Estimated by a model fitted to DFT

Within surrogate r²SCAN+rVV10, Fddd TiGe₂(111) on a Fm-3m Pb(111) substrate is found to have a work of separation of 1.04 J/m².